Estimated by a model fitted to DFT

compound & symmetry & case & method & remark & transition level above valence band (+3/+1) [eV] \\
\hline
monoclinic HfO$_{2}$ & P2$_{1}$/c, #14 & lithium interstitial paired with silicon substituting for oxygen & ML-HSE06 hybrid DFT & shallow levels aren't counted & 2.67 \\